Machine-learning estimates, not calculations

compound, space group, system, functional, remark, result
alpha-Al2O3, R-3c, P_Al-P_O complex, ML-predicted HSE06, -, binding energy (positive if they attract) (Fermi level at mid-gap) 3.09 eV
HfZrO4, Pc, "interstitial Na atom next to the Lu_Hf substitutional defect, an ordered alloy", ML-estimated HSE06, shallow levels aren't counted, transition level above valence band (+1/0) 0.46 eV
4H-SiC, P63mc, As_Si-Mg_Si pair, ML-predicted HSE06, -, binding energy associated with As_Si(+1) + Mg_Si(0) → As_Si–Mg_Si(+1) 0.17 eV
wurtzite GaN, -, complex of Al in place of one Ga atom and Sb replacing a Ga atom, ML-estimated HSE06, -, binding energy evaluated at the valence band's top -0.02 eV
Ge, Fd-3m, "C on interstitial sites in the -2 charge state, diamond-cubic", ML-predicted r2SCAN, -, kinetic barrier to long-range diffusion 0.67 eV
2H-AlN, -, Sc occupying one Al site and the Cl interstitial on neighbouring sites, surrogate HSE06, -, binding energy with the Fermi level at mid-gap 0.43 eV
hafnon (HfSiO4), -, N on O's site next to W on Si's site, ML-predicted HSE06, -, binding energy with pair and constituents neutral 2.92 eV
monoclinic HfO2, P21/c, C in place of one O atom paired with Mo substituting for Hf, ML-predicted HSE06, shallow levels aren't counted, -2/-3 ionization level above the VBM 5.41 eV
diamond, -, Hf in place of one C atom paired with Sc substituting for C, ML-predicted HSE06, shallow levels aren't counted, depth of the +2/+1 level below the CBM 5.09 eV
2H-WSe2, P63/mmc, Si on the W site next to a Cu_i interstitial, ML-HSE06, -, fixed-charge binding energy for Si_W(-2) + Cu_i(+1) → Si_W–Cu_i(-1) 1.14 eV
2H-MoS2, P63/mmc, Nb_Mo substitution paired with substitutional Ti on the Mo sublattice, ML-HSE06, shallow levels aren't counted, transition level above valence band (-2/-3) 1.14 eV
bixbyite In2O3, Ia-3, vacancy on the In site beside Zn on the In site, ML-predicted HSE06, -, pair binding energy at total charge +1 1.48 eV